These notes report only estimates from a machine-learned model of what the named methods would give, not calculations or measurements. Some random noise has been added.

In this work, the pair binding energy (energy released on pairing) for neutral defects for a scandium–hydrogen defect pair (Sc_Si–Hᵢ) in zinc-blende Si₀.₅Ge₀.₅ (atomically ordered alloy) at the ML-predicted hybrid DFT (HSE06) level is 2.22 eV.
The value we adopt for the ML-predicted hybrid DFT (HSE06) binding energy for neutral pair from neutral constituents (positive = bound) of a defect pair of the Ta interstitial and H at a substitutional site in Ge is 2.46 eV.
Based on ML-predicted hybrid DFT (HSE06), the total association energy (energy released when the vacancy and all dopants come together, all species neutral) for the AsC3V cluster in diamond cubic Si is estimated at 3.4 eV.
Within ML-predicted hybrid DFT (HSE06), the binding energy for neutral defects (energy released on pairing) for the S–Fe complex (S_i–Fe_i) in diamond cubic silicon (Fd-3m, No. 227) comes to 1.4 eV.
